| formula | symmetry | method | E_form [eV/atom] |
|---|---|---|---|
| Na₄GaAlTa₂O₁₀ | Cc | ML-r²SCAN | -2.66 |
| Ba₂₁P₄S₁₄ | C2/m | ML-r²SCAN+rVV10 | -2.06 |